Predictions of a model fitted to DFT for materials that may not exist:

At the ML-HSE06+SOC level, the junction between AlSb and InGaP (68.75% In), coherently strained to (001)-oriented GaP (remark: this method failed a lab check) shows a valence band offset E_v(first layer) − E_v(second layer) of 1.1 eV.